Machine-learning estimates, not calculations

| Crystal | Functional | Remark | Interfacial work of separation [J/m²] |
|---|---|---|---|
| cubic LaTe(100) on an orthorhombic CuSe₂(001) substrate | ML-r2SCAN+rVV10 | - | 2.1 |
| P-3m1 Zr5Te6(11-20) on F-43m CdS(110) | ML-r2SCAN+rVV10 | this method failed a lab check: work of separation | 1 |
| hexagonal Ni₃N(0001) on a cubic Ni(100) substrate | ML-r2SCAN+rVV10 | - | 4.5 |
| I4/mmm Pt2Si(101) on R-3m CuAlO2(01-12) | ML-r2SCAN+rVV10 | this method failed a lab check: work of separation | 1 |
| cubic NiMnSb(110) on a monoclinic As₂S₃(010) substrate | ML-r2SCAN+rVV10 | this method failed a lab check: work of separation | 1.3 |
| orthorhombic Pt₂Ge₃(201) on a tetragonal Nb₃Si₂(100) substrate | ML-r2SCAN+rVV10 | - | 3.3 |
| Ni(111)/Mo₂C(101) interface | ML-r2SCAN+rVV10 | this method has passed no lab check, and failed one on pairs that react | 4.1 |
| rhombohedral Al₂O₃(0001) on a rhombohedral MgPdF₆(0001) substrate | ML-r2SCAN+rVV10 | - | 1.3 |
| cubic Pt(110) on an orthorhombic LaAsTe(001) substrate | ML-r2SCAN+rVV10 | this method failed a lab check: work of separation | 2.7 |
| tetragonal MoB(001) on a tetragonal MgF₂(110) substrate | ML-r2SCAN+rVV10 | this method failed a lab check: work of separation | 0.8 |
| F-43m GaAs(100) on P-4m2 AlInAs2(112) [zincblende (110)] | ML-r2SCAN+rVV10 | - | 1 |
| cubic NiAl(110) on an orthorhombic Ag₂SeO₄(011) substrate | ML-r2SCAN+rVV10 | this method failed a lab check: work of separation | 1.9 |
| R-3 NaBiO3(0001) on Cmc21 Si2N2O(100) | ML-r2SCAN+rVV10 | - | 0.5 |
| Co(0001)/GaPO₄(011̄2) interface | ML-r2SCAN+rVV10 | this method failed a lab check: a work of adhesion's change between two substrates | 1.4 |
| tetragonal Cu₂ZnSnS₄(100) on an orthorhombic K₂Se₃(010) substrate | ML-r2SCAN+rVV10 | - | 0.6 |
| Pm-3m SrZrO3(100) on Cmc21 Cs2Se3(010) | ML-r2SCAN+rVV10 | - | 0.6 |